Every entry in this file is a machine-learned estimate of what the listed functional would return, not a calculated or measured result. Some random noise has been added.

Applied to a complex of the Pd_Si substitutional defect and a single Bi atom replacing N at nearest-neighbour separation in Si3N4 (P63/m), ML-estimated HSE06 gives the binding energy (drop in energy from two distant neutral defects to one neutral pair) as 4.8 eV.
The ML-estimated HSE06 functional places the pair binding energy for the Sc interstitial in the first coordination shell of one Zr atom in an interstitial position in HfSiO4 (I41/amd) (remark: all defects neutral) at about -0.4 eV.
In the ML-estimated HSE06 description of the nearest-neighbour configuration of Pt occupying one Sn site and a single Ru interstitial in SnO, the neutral binding energy (referenced to the two isolated neutral defects, positive if pairing is favoured) is about 2.1 eV.
For the nearest-neighbour pair of one Zr atom adsorbed on the sheet and one Ti atom adsorbed on the sheet in monolayer WSe2, the ML-estimated HSE06 binding energy (drop in energy from two distant neutral defects to one neutral pair) is 2.3 eV.
Checked the ML-estimated HSE06 pair binding energy for a single Cr adatom adjacent to the Mo monovacancy in monolayer MoTe2 (remark: all defects neutral) and got 2.94 eV.
The ML-estimated HSE06 prediction for the pairwise binding energy of a single Bi atom replacing Si next to C at a site normally held by N in Si3N4 (P63/m) (remark: all defects neutral) is 4.48 eV.
In the ML-estimated HSE06 description of the nearest-neighbour pair of an extra Cu atom between lattice sites and Ti at an interstitial site in zinc-blende GaSb, the defect-pair binding energy (all species neutral, positive for attraction) is 1.0 eV.
For one vanadium atom in an interstitial position directly beside the Nb_Hf substitutional defect in monoclinic HfO2 (remark: all defects neutral), the pair binding energy at the ML-estimated HSE06 level of theory is 1.4 eV.
